NaCl-type sodium iodide (110) on orthorhombic AlGaN2(010) [wurtzite (10-10)], lattice match 2 by ML-r2SCAN+rVV10 (remark: this method failed a lab check) -> work of separation 0.6 J/m²
cubic copper tantalum selenide (110) on cubic carbon(100) by ML-r2SCAN+rVV10 (remark: this method failed a lab check) -> work of separation 1.2 J/m²
trigonal lanthanum oxide (01-11) on rhombohedral strontium cyanamide (01-12) by ML-r2SCAN+rVV10 (remark: this method failed a lab check) -> work of separation 0.9 J/m²
P63/mmc C(0001) on Pnma GeTe(001) by ML-r2SCAN+rVV10 (remark: this method failed a lab check) -> work of separation 0.3 J/m²
tetragonal Hf3Ge(100) on cubic magnesium silicide (110) by ML-r2SCAN+rVV10 (remark: this method failed a lab check) -> work of separation 2.4 J/m²
hexagonal Pt2B(0001) on cubic silver hexafluoroantimonate (100) by ML-r2SCAN+rVV10 (remark: this method failed a lab check) -> work of separation 0.8 J/m²
cubic lithium sulfide (110) on rhombohedral KLaO2(10-14), lattice match 2 by ML-r2SCAN+rVV10 (remark: this method failed a lab check) -> work of separation 0.6 J/m²
rhombohedral strontium cyanamide (01-12) on trigonal gallium phosphate (10-12), lattice match 2 by ML-r2SCAN+rVV10 (remark: this method failed a lab check) -> work of separation 1.5 J/m²